| compound | space group | functional | R at λ = 450 nm [%] |
|---|---|---|---|
| Hf2Te3 | C2/m | ML-DFT (r2SCAN) | 33.0 |
| Y2NiPtSb2 | P3m1 | ML-r2SCAN+rVV10 | 45.5 |
| Sr2Pt4HgP3 | P-4m2 | ML-DFT (r2SCAN) | 41.2 |
| Pd2CuMg8 | Immm | ML-DFT (r2SCAN) | 68.0 |
| Pt2VRh3 | P4/mmm | ML-DFT (r2SCAN) | 72.6 |
| Ag3Au7Al2 | P-1 | ML-DFT (r2SCAN) | 62.6 |
| SrPd4Sn2 | I4/mcm | ML-DFT (r2SCAN) | 40.0 |
| MgIrGa | I212121 | ML-DFT (r2SCAN) | 44.2 |
| Sc2NbFeCu2Al3 | Amm2 | ML-DFT (r2SCAN) | 50.4 |
| Zr8Ga3Cu2Ni5Rh | C2/m | ML-DFT (r2SCAN) | 50.8 |
| Sr15Tb3Ga6Sn2Ge4 | Pmm2 | ML-DFT (r2SCAN) | 45.1 |
| Nb2BSe | Cmcm | ML-DFT (r2SCAN) | 42.3 |